A fitted model's guesses for real and hypothetical materials:

When a MgTe0.8125Se0.1875/Mg0.6875Zn0.3125Te heterostructure (substrate: CdTe(001)) is calculated with ML-HSE06 + spin-orbit coupling (remark: this method failed a lab check), the hole barrier from the first layer into the second is -0.3 eV. We ran ML-HSE06 + spin-orbit coupling on a gallium antimonide/Al0.6875In0.3125As heterostructure (substrate: InAs0.625Sb0.375(001)) (remark: this method failed a lab check) and found that its hole barrier from the first layer into the second is 0.6 eV.